Estimated by a model fitted to DFT

Within ML-estimated DFT-HSE06, Na at the Ca position next to Cd at the Ca position in fluorite CaF2 (remark: shallow levels aren't counted) is found to have a transition level (-/3-) above E_v of 8.86 eV. Within estimated DFT-HSE06, S at the O position next to As at the Ge position in argutite (GeO2) (remark: shallow levels aren't counted) is found to have a transition level (3+/+) above E_v of 0.44 eV. Interstitial K next to interstitial O in alpha-quartz SiO2 (space group P3221) was studied in ML-estimated DFT-HSE06, where its complex binding energy (> 0 is attractive) for K(i)^• + O(i)^• -> (K(i)-O(i))^•• equals -0.76 eV. In at the C position next to Al at the C position in beta-SiC was studied in ML-estimated DFT-HSE06 (remark: shallow levels aren't counted), where its donor level (+/0) above E_v equals 1.03 eV. Fe migration by the interstitial mechanism in ZnO (space group P63mc) (wurtzite, charge 0) was studied in ML-DFT-HSE06, where its migration barrier equals 0.73 eV. Mo at the B position next to C at the N position in cubic BN was studied in surrogate DFT-HSE06 (remark: shallow levels aren't counted), where its double donor level (2+/+) above E_v equals 2.1 eV. Within estimated DFT-HSE06, a Na interstitial defect next to Zn at the W position in 2H-WS2 is found to have a complex binding energy (> 0 is attractive) for neutral defects of 1.94 eV. A Cu interstitial defect next to C at the Al position in α-Al2O3 (space group R-3c) was studied in surrogate DFT-HSE06 (remark: shallow levels aren't counted), where its triple acceptor level (2-/3-) below E_c equals 1.06 eV. Within ML-DFT-HSE06, Mo at the Ga position next to Ca at the Ga position in monoclinic Ga2O3 is found to have a complex binding energy (> 0 is attractive) for Ca(Ga)′ + Mo(Ga)^× -> (Ca(Ga)-Mo(Ga))′ of 0.06 eV. A Na interstitial defect next to Li at the Zn position in ZnSe (zinc selenide) was studied in ML-estimated DFT-HSE06, where its complex binding energy (> 0 is attractive) for Li(Zn)′ + Na(i)^• -> (Li(Zn)-Na(i))^× equals 0.58 eV. Y on Zr's site next to interstitial C in monoclinic ZrO2 (space group P21/c) was studied in ML-estimated DFT-HSE06, where its complex binding energy (> 0 is attractive) for Y(Zr)′ + C(i)^• -> (Y(Zr)-C(i))^× equals 0.47 eV. Interstitial Be next to interstitial Fe in rutile TiO2 (space group P42/mnm) was studied in ML-DFT-HSE06 (remark: shallow levels aren't counted), where its transition level (4+/3+) above E_v equals 1.96 eV. A vacancy of Hf next to interstitial O in monoclinic HfO2 (space group P21/c) was studied in ML-estimated DFT-HSE06, where its complex binding energy (> 0 is attractive) for Vac(Hf)′′ + O(i)^× -> (Vac(Hf)-O(i))′′ equals 2.07 eV. Migration of the Mn interstitial in CdTe (cadmium telluride) (q = 0) was studied in estimated DFT-HSE06, where its migration barrier equals 0.43 eV. A Be interstitial defect next to a S substitutional in Ge was studied in ML-predicted DFT-HSE06 (remark: shallow levels aren't counted), where its transition level (2+/0) above E_v equals 0.35 eV. Mo on Al's site next to Si on Al's site in wurtzite AlN (space group P63mc) was studied in ML-estimated DFT-HSE06, where its complex binding energy (> 0 is attractive) for Mo(Al)′ + Si(Al)′ -> (Mo(Al)-Si(Al))′′ equals 1.25 eV.